{"formula": "cadmium selenide (0001) covered by VNi2Ga", "xc": "ML-r²SCAN with HSE06 band edges", "remark": "this method failed a lab check", "hole injection barrier [eV]": 1.8}
{"formula": "Pt3Sn on AlSb(001)", "xc": "ML-r²SCAN with HSE06 band edges", "remark": "this method failed a lab check", "hole injection barrier [eV]": 0.5}